Machine-learning estimates, not calculations

Ir(001)/Y2Si2O7(110) (thortveitite type) stack by ML-predicted r2SCAN+rVV10 (remark: this method failed a lab check: a work of adhesion's change between two substrates) → W_sep 1.43 J/m2
C2/m TaAs2(20-1) with a P6/mmm ZrB2(11-20) overlayer by ML-predicted r2SCAN+rVV10 → W_sep 2.41 J/m2
P63mc CuI(10-10) with a Pnma PtSi(011) overlayer by ML-predicted r2SCAN+rVV10 (remark: this method failed a lab check: work of separation) → W_sep 0.84 J/m2
Ba(110) on C(110) (diamond structure) by ML-predicted r2SCAN+rVV10 (remark: this method failed its lab check) → W_sep 2.54 J/m2
Fe(110)/Ti-terminated Ti5Si3(0001) (Mn5Si3 type) stack by ML-predicted r2SCAN+rVV10 (remark: this method has passed no lab check, and failed one on pairs that react) → W_sep 4.16 J/m2
I41md TaP(103) on Pm-3m CoAl(100) by ML-predicted r2SCAN+rVV10 → W_sep 5.02 J/m2
I41/a BaWO4(001) with a P-3m1 CaMg2Sb2(0001) overlayer by ML-predicted r2SCAN+rVV10 → W_sep 0.69 J/m2
P4/mbm Nb3Si2(110) on Fm-3m Pd(111) by ML-predicted r2SCAN+rVV10 → W_sep 5.03 J/m2
P63/mmc MnAs(10-10) on Pnma FeB(110) by ML-predicted r2SCAN+rVV10 → W_sep 2.14 J/m2
I4/mcm Nb5Si3(100) with a Pm-3m CoGa(110) overlayer by ML-predicted r2SCAN+rVV10 → W_sep 3.52 J/m2
Cmcm BaPdS2(010) with a P6/mmm La10Si8O3(10-10) overlayer by ML-predicted r2SCAN+rVV10 (remark: this method failed a lab check: work of separation) → W_sep 1.35 J/m2
TiAl(101)/SrO-terminated SrTiO3(001) (cubic perovskite type) stack by ML-predicted r2SCAN+rVV10 (remark: this method failed a lab check: a work of adhesion's change between two substrates) → W_sep 0.98 J/m2
Pm-3m K3OI(100) with a P6/mmm TaB2(0001) overlayer by ML-predicted r2SCAN+rVV10 (remark: this method failed a lab check: work of separation) → W_sep 1.58 J/m2
P42/ncm AuBr(001) with a P6/mmm YSi2(10-10) overlayer by ML-predicted r2SCAN+rVV10 (remark: this method failed a lab check: work of separation) → W_sep 0.29 J/m2
Pnma SrGd2O4(001) with a Pm-3m ScPt3(110) overlayer by ML-predicted r2SCAN+rVV10 (remark: this method failed a lab check: work of separation) → W_sep 1.72 J/m2
I4/mcm CuAl2(101) on Pnma SrNbO3(100) by ML-predicted r2SCAN+rVV10 → W_sep 1.82 J/m2